Formula & Symmetry & Method & CBM effective mass [m_0] \\
\hline
AmLiFr$_{2}$I$_{6}$ & Fm$\bar{3}$m & ML-r²SCAN+rVV10 & 3.1 \\